crystal & symmetry & functional & estimated band gap with spin-orbit coupling [eV] \\
\hline
Pd2 Pt2 Sr1 & P4/nmm & ML-DFT (r2SCAN) & 0.00 \\